LiScSe2 (#19) / ML-r2SCANh / static dielectric constant κ 19.5
Sr6CaHf(LaO3)6 (#148) / ML-r2SCANh / static dielectric constant κ 20.5